Estimates from a network trained on simulations for real and hypothetical materials (not calculations)

Within ML-r2SCAN meta-GGA, amorphous Fe<sub>48</sub>Ni<sub>35</sub>Ti<sub>17</sub> (remark: a learned potential made the glass; the modulus is about 15% above a fully relaxed glass's) is found to have an elastic modulus of 132 GPa. amorphous 68.4HfO<sub>2</sub>·31.6Ga<sub>2</sub>O<sub>3</sub> was studied in ML-r2SCAN+rVV10 (remark: a learned potential made the glass), where its elastic modulus equals 131 GPa. amorphous Fe<sub>60</sub>Co<sub>22</sub>Sc<sub>18</sub> was studied in ML-r2SCAN meta-GGA (remark: a learned potential made the glass; the modulus is about 15% above a fully relaxed glass's), where its elastic modulus equals 117 GPa. amorphous Au33Zr26Y21Hf20 oxide was studied in ML-r2SCAN+rVV10 (remark: a learned potential made the glass), where its elastic modulus equals 104 GPa. Within ML-r2SCAN+rVV10, amorphous B<sub>8</sub>C<sub>75</sub>N<sub>13</sub>H<sub>4</sub> (2.580 g/cc) (remark: a learned potential made the glass) is found to have an elastic modulus of 364 GPa. amorphous Fe<sub>61</sub>La<sub>19</sub>B<sub>20</sub> was studied in ML-r2SCAN meta-GGA (remark: a learned potential made the glass; the modulus is about 15% above a fully relaxed glass's), where its elastic modulus equals 82 GPa. amorphous Zr<sub>41</sub>Ta<sub>7</sub>W<sub>4</sub>B<sub>48</sub> was studied in ML-r2SCAN meta-GGA (remark: a learned potential made the glass; the modulus is about 15% above a fully relaxed glass's), where its elastic modulus equals 188 GPa. Within ML-r2SCAN+rVV10, amorphous Zn78Sn11Hf11 oxide (remark: a learned potential made the glass) is found to have an elastic modulus of 105 GPa. amorphous Al51Si39Sr10 oxide was studied in ML-r2SCAN+rVV10 (remark: a learned potential made the glass), where its elastic modulus equals 90 GPa. Within ML-r2SCAN meta-GGA, amorphous Co<sub>49</sub>W<sub>45</sub>Ga<sub>6</sub> (remark: a learned potential made the glass; the modulus is about 15% above a fully relaxed glass's) is found to have an elastic modulus of 189 GPa. amorphous 57.8In<sub>2</sub>O<sub>3</sub>·25.7Ga<sub>2</sub>O<sub>3</sub>·16.5SnO<sub>2</sub> was studied in ML-r2SCAN+rVV10 (remark: a learned potential made the glass), where its elastic modulus equals 112 GPa. amorphous Ta<sub>67</sub>Ni<sub>28</sub>B<sub>5</sub> was studied in ML-r2SCAN meta-GGA (remark: a learned potential made the glass; the modulus is about 15% above a fully relaxed glass's), where its elastic modulus equals 149 GPa. amorphous Zr<sub>51</sub>Mo<sub>49</sub> was studied in ML-r2SCAN meta-GGA (remark: a learned potential made the glass; the modulus is about 15% above a fully relaxed glass's), where its elastic modulus equals 90 GPa. amorphous In<sub>39</sub>Ge<sub>19</sub>As<sub>42</sub> was studied in ML-r2SCAN+rVV10 (remark: a learned potential made the glass), where its elastic modulus equals 48.9 GPa. Within ML-r2SCAN+rVV10, amorphous 54.3SnO<sub>2</sub>·20.7ZnO·8.7La<sub>2</sub>O<sub>3</sub>·16.3GeO<sub>2</sub> (remark: a learned potential made the glass) is found to have an elastic modulus of 104 GPa. Within ML-r2SCAN+rVV10, amorphous In<sub>26</sub>Se<sub>74</sub> (remark: a learned potential made the glass) is found to have an elastic modulus of 24.4 GPa.